sodium tungsten sulfide (Na$_2$W$_3$S$_4$) (space group R$\bar{3}$, no. 148) / ML-GW (G0W0@r²SCAN) / estimated band gap 2.16 eV
Mg7Sn2Bi2 (space group P-4m2) / ML-GW (G0W0@r²SCAN) / estimated band gap 0.57 eV
K$_2$AgAlSbAs (space group C2/m, no. 12) / ML-DD-RSH-CAM with spin-orbit coupling / estimated band gap 1.33 eV
PuRu3B2 (space group P6/mmm) / ML-hybrid DFT (HSE06) / estimated band gap 0.00 eV
cobalt niobium oxide (CoNbO$_4$) (space group Cmcm, no. 63) / ML-hybrid DFT (HSE06) / estimated band gap 3.30 eV
ordered MgSe$_{0.2}$S$_{0.8}$ (space group P1, no. 1) / ML-hybrid DFT (HSE06) / estimated band gap 4.14 eV
calcium indium mercury antimonide (Ca$_6$In$_2$Hg$_3$Sb$_8$) (space group C2/c, no. 15) / ML-hybrid DFT (HSE06) / estimated band gap 0.56 eV
thallium copper niobium sulfide (TlCu$_2$NbS$_4$) (space group Ama2, no. 40) / ML-hybrid DFT (HSE06) / estimated band gap 2.56 eV
CsY(NH$_2$)$_4$ (space group P$\bar{3}$1c, no. 163) / ML-hybrid DFT (HSE06) / estimated band gap 4.19 eV
phospham (space group P2/c, no. 13) / ML-hybrid DFT (HSE06) / estimated band gap 6.21 eV
La$_5$AsN$_3$ (space group Cm, no. 8) / ML-hybrid DFT (HSE06) / estimated band gap 0.00 eV
ordered In$_{0.5}$Ga$_{1.5}$IrS$_6$ (space group P4$_2$/mnm, no. 136) / ML-hybrid DFT (HSE06) / estimated band gap 1.47 eV
tellurium tetrafluoride (space group C2/c, no. 15) / ML-hybrid DFT (HSE06) / estimated band gap 5.84 eV
AuRhCl6 (space group I4/mmm) / ML-hybrid DFT (HSE06) / estimated band gap 1.23 eV
yttrium scandium telluride (YSc$_2$Te$_4$) (space group C2/m, no. 12) / ML-hybrid DFT (HSE06) / estimated band gap 0.00 eV
CaCdTe2 (space group Pnma) / ML-hybrid DFT (HSE06) / estimated band gap 1.95 eV